{"compound": "La on top of a-SiO₂", "method": "ML-r²SCAN", "remark": "a learned potential made the glass", "unrelaxed W_sep [J m-2]": 3.04}
{"compound": "Al₀.₃₁₂₅Ga₀.₆₈₇₅P₀.₇₅Sb₀.₂₅/In₀.₅Al₀.₂₅Ga₀.₂₅P heterojunction, (110) orientation, at the in-plane lattice constant of Ge", "method": "ML-HSE06+SOC", "remark": "this method failed a lab check", "conduction band offset (In₀.₅Al₀.₂₅Ga₀.₂₅P relative to Al₀.₃₁₂₅Ga₀.₆₈₇₅P₀.₇₅Sb₀.₂₅) [eV]": 0.03}
{"compound": "CsGdCl₄", "space_group": "P1̄", "method": "ML-r2SCAN+rVV10", "E_form [eV per atom]": -2.61}
{"compound": "Al₀.₃₇₅Ga₀.₆₂₅Sb/In₀.₁₈₇₅Al₀.₇₅Ga₀.₀₆₂₅As₀.₄₃₇₅Sb₀.₅₆₂₅ heterojunction, (110) orientation, at the in-plane lattice constant of GaSb", "method": "ML-HSE06+SOC", "remark": "this method failed a lab check", "conduction band offset (In₀.₁₈₇₅Al₀.₇₅Ga₀.₀₆₂₅As₀.₄₃₇₅Sb₀.₅₆₂₅ relative to Al₀.₃₇₅Ga₀.₆₂₅Sb) [eV]": -0.11}
{"compound": "Ge(111) with a Gd₃Si₅ overlayer", "method": "ML-r2SCAN with HSE06 band edges", "remark": "this method failed a lab check; 4f levels left out", "Ec − EF at the interface [eV]": 0.29}
{"compound": "Pcca BiGaO3(100) on I4/mmm Sr4P2O(101)", "method": "ML-r2SCAN+rVV10 with HSE06 band edges", "valence band offset (BiGaO₃ relative to Sr₄P₂O) [eV]": -2.02}
{"compound": "CuBSeS", "space_group": "I2₁2₁2₁", "system": "Br at the S position (Br_S)", "method": "ML-r2SCAN+rVV10 with HSE06 band edges", "remark": "further charges may be stable", "acceptor level (0/1-) above Ev [eV]": 2.01}
{"compound": "a-Si₀.₄P₀.₂₂B₀.₂₂Al₀.₁₆O₁.₉₂", "method": "ML-r²SCAN", "remark": "a learned potential made the glass", "dielectric constant κ (static)": 4.08}
{"compound": "Al3Sc(111) on Sr-ended SrZrO3(010) (orthorhombic perovskite structure)", "method": "ML-r2SCAN+rVV10 with HSE06 band edges", "Ec − EF at the interface [eV]": 1.08}
{"compound": "V₂AlC(0001) on top of trigonal SiO₂(101̄0)", "method": "ML-r2SCAN+rVV10", "remark": "this method failed a lab check", "interfacial work of separation [J m-2]": 3.59}
{"compound": "SrSeO₃ (strontium selenite)", "space_group": "P2₁/m", "system": "Li at the Sr position (Li_Sr)", "method": "ML-DD-RSH-CAM", "remark": "further charges may be stable", "acceptor level (0/1-) above Ev [eV]": 1.62}
{"compound": "Sr2ScAsO6", "space_group": "P21/c", "system": "(010) surface, from the bulk band edges", "method": "ML-r²SCAN", "ionization potential (IP) [eV]": 6.80}